Learned estimates of DFT results for known or invented materials (not calculations).

- junction between InxGa1−xAs (x = 0.6875) and AlxGa1−xAs (x = 0.25) on a (001) InP substrate: ML-HSE06 + SOC (remark: this method failed a lab check) ΔE_c (Al0.25Ga0.75As relative to In0.6875Ga0.3125As) 0.5 eV
- junction between AlxGa1−xAs (x = 0.6875) and Si1−xGex (x = 0.875) on a (001) GaSb substrate: ML-HSE06 + SOC (remark: this method failed a lab check) ΔE_c (Si0.125Ge0.875 relative to Al0.6875Ga0.3125As) -0.5 eV
- In0.125Ga0.875As/In0.875Al0.0625Ga0.0625P on In0.375Ga0.625As(001): ML-HSE06 + SOC (remark: this method failed a lab check) ΔE_c (In0.875Al0.0625Ga0.0625P relative to In0.125Ga0.875As) 0.2 eV
- InAs/CdS0.0625Se0.9375 on AlSb(001): ML-HSE06 + SOC (remark: this method failed a lab check) ΔE_c (CdS0.0625Se0.9375 relative to InAs) 0.3 eV
- junction between MgTe and Hg0.3125Cd0.6875Se0.125Te0.875 on a (001) CdTe substrate: ML-HSE06 + SOC (remark: this method failed a lab check) ΔE_c (Hg0.3125Cd0.6875Se0.125Te0.875 relative to MgTe) -1.5 eV
- Zn0.375Cd0.625S0.5625Se0.4375/Si0.5625Ge0.4375 on GaAs(001): ML-HSE06 + SOC (remark: this method failed a lab check) ΔE_c (Si0.5625Ge0.4375 relative to Zn0.375Cd0.625S0.5625Se0.4375) 0.2 eV
- junction between InxGa1−xAs (x = 0.5625) and Hg0.25Zn0.25Cd0.0625Mg0.4375Se on a (001) In0.25Al0.75As substrate: ML-HSE06 + SOC (remark: this method failed a lab check) ΔE_c (Hg0.25Zn0.25Cd0.0625Mg0.4375Se relative to In0.5625Ga0.4375As) 0.2 eV
- junction between AlxGa1−xP (x = 0.6875) and Sn on a (001) Al0.4375Ga0.5625As substrate: ML-HSE06 + SOC (remark: this method failed a lab check) ΔE_c (Sn relative to Al0.6875Ga0.3125P) 0.2 eV
- junction between InxAl1−xAs (x = 0.5) and HgxCd1−xS (x = 0.1875) on a (001) GaSb substrate: ML-HSE06 + SOC (remark: this method failed a lab check) ΔE_c (Hg0.1875Cd0.8125S relative to In0.5Al0.5As) -0.5 eV
- junction between MgxZn1−xO (x = 0.25) and GaN on a (10−10) GaN substrate: ML-HSE06 + SOC (remark: this method failed a lab check) ΔE_c (GaN relative to Mg0.25Zn0.75O) 0.0 eV
- junction between In0.375Al0.625As0.5625Sb0.4375 and ZnTe on a (110) GaSb substrate: ML-HSE06 + SOC (remark: this method failed a lab check) ΔE_c (ZnTe relative to In0.375Al0.625As0.5625Sb0.4375) 0.6 eV
- junction between GaAs1−xSbx (x = 0.5) and In0.5625Al0.4375As0.75P0.25 on a (001) GaAs substrate: ML-HSE06 + SOC (remark: this method failed a lab check) ΔE_c (In0.5625Al0.4375As0.75P0.25 relative to GaAs0.5Sb0.5) -0.1 eV
- junction between InxGa1−xAs (x = 0.5) and AlAs on a (001) GaAs substrate: ML-HSE06 + SOC (remark: this method failed a lab check) ΔE_c (AlAs relative to In0.5Ga0.5As) 0.5 eV
- junction between In0.1875Ga0.8125As0.3125Sb0.6875 and InP on a (001) GaP0.4375Sb0.5625 substrate: ML-HSE06 + SOC (remark: this method failed a lab check) ΔE_c (InP relative to In0.1875Ga0.8125As0.3125Sb0.6875) -0.2 eV
- junction between In0.5Al0.125Ga0.375P and AlAs1−xPx (x = 0.6875) on a (001) GaAs substrate: ML-HSE06 + SOC (remark: this method failed a lab check) ΔE_c (AlAs0.3125P0.6875 relative to In0.5Al0.125Ga0.375P) -0.4 eV
- junction between GaAs0.4375P0.5Sb0.0625 and In0.5Ga0.5As0.1875P0.8125 on a (001) GaAs substrate: ML-HSE06 + SOC (remark: this method failed a lab check) ΔE_c (In0.5Ga0.5As0.1875P0.8125 relative to GaAs0.4375P0.5Sb0.0625) -0.2 eV
- junction between InxGa1−xAs (x = 0.375) and InAs on a (110) InP substrate: ML-HSE06 + SOC (remark: this method failed a lab check) ΔE_c (InAs relative to In0.375Ga0.625As) -0.1 eV
- In0.6875Al0.3125P/In0.3125Al0.6875As0.625P0.375 on InAs(001): ML-HSE06 + SOC (remark: this method failed a lab check) ΔE_c (In0.3125Al0.6875As0.625P0.375 relative to In0.6875Al0.3125P) 0.0 eV
- junction between InP1−xSbx (x = 0.1875) and In0.875Al0.125As0.6875P0.3125 on a (110) InP substrate: ML-HSE06 + SOC (remark: this method failed a lab check) ΔE_c (In0.875Al0.125As0.6875P0.3125 relative to InP0.8125Sb0.1875) -0.1 eV
- junction between In0.5Al0.5As0.3125P0.6875 and AlSb on a (001) In0.375Al0.625As substrate: ML-HSE06 + SOC (remark: this method failed a lab check) ΔE_c (AlSb relative to In0.5Al0.5As0.3125P0.6875) 0.1 eV
- junction between ZnSe1−xTex (x = 0.5) and AlxGa1−xAs (x = 0.8125) on a (110) In0.475Al0.525As substrate: ML-HSE06 + SOC (remark: this method failed a lab check) ΔE_c (Al0.8125Ga0.1875As relative to ZnSe0.5Te0.5) 0.0 eV
- junction between Zn0.3125Cd0.25Mg0.4375S and ZnxCd1−xS (x = 0.625) on a (110) Ge substrate: ML-HSE06 + SOC (remark: this method failed a lab check) ΔE_c (Zn0.625Cd0.375S relative to Zn0.3125Cd0.25Mg0.4375S) -0.3 eV
- junction between GaAs and Cd0.0625Mg0.9375S0.75Se0.25 on a (001) Si0.5Ge0.5 substrate: ML-HSE06 + SOC (remark: this method failed a lab check) ΔE_c (Cd0.0625Mg0.9375S0.75Se0.25 relative to GaAs) 0.3 eV
- junction between InxGa1−xP (x = 0.3125) and InxGa1−xP (x = 0.4375) on a (110) GaAs substrate: ML-HSE06 + SOC (remark: this method failed a lab check) ΔE_c (In0.4375Ga0.5625P relative to In0.3125Ga0.6875P) 0.0 eV
- junction between AlAs1−xSbx (x = 0.5625) and InxGa1−xAs (x = 0.4375) on a (001) In0.125Al0.875As substrate: ML-HSE06 + SOC (remark: this method failed a lab check) ΔE_c (In0.4375Ga0.5625As relative to AlAs0.4375Sb0.5625) -0.5 eV
- junction between InAs and AlxGa1−xP (x = 0.375) on a (001) GaAs substrate: ML-HSE06 + SOC (remark: this method failed a lab check) ΔE_c (Al0.375Ga0.625P relative to InAs) 0.6 eV
- junction between In0.125Ga0.875As0.1875Sb0.8125 and Al0.6875Ga0.3125As0.25Sb0.75 on a (001) Al0.5625Ga0.4375Sb substrate: ML-HSE06 + SOC (remark: this method failed a lab check) ΔE_c (Al0.6875Ga0.3125As0.25Sb0.75 relative to In0.125Ga0.875As0.1875Sb0.8125) 0.6 eV
- junction between InxGa1−xAs (x = 0.0625) and Al0.25Ga0.75As0.375P0.625 on a (001) GaAs substrate: ML-HSE06 + SOC (remark: this method failed a lab check) ΔE_c (Al0.25Ga0.75As0.375P0.625 relative to In0.0625Ga0.9375As) 0.2 eV
- junction between GaAs1−xSbx (x = 0.1875) and AlAs1−xSbx (x = 0.3125) on a (001) In0.25Ga0.75As substrate: ML-HSE06 + SOC (remark: this method failed a lab check) ΔE_c (AlAs0.6875Sb0.3125 relative to GaAs0.8125Sb0.1875) 0.3 eV
- junction between Al0.4375Ga0.5625As0.9375Sb0.0625 and InxGa1−xAs (x = 0.5625) on a (001) GaAs substrate: ML-HSE06 + SOC (remark: this method failed a lab check) ΔE_c (In0.5625Ga0.4375As relative to Al0.4375Ga0.5625As0.9375Sb0.0625) -0.8 eV
- junction between In0.25Al0.0625Ga0.6875Sb and InP on a (001) InAs substrate: ML-HSE06 + SOC (remark: this method failed a lab check) ΔE_c (InP relative to In0.25Al0.0625Ga0.6875Sb) -0.4 eV
- junction between InAs and In0.375Al0.625As0.5625Sb0.4375 on a (110) InP substrate: ML-HSE06 + SOC (remark: this method failed a lab check) ΔE_c (In0.375Al0.625As0.5625Sb0.4375 relative to InAs) 0.9 eV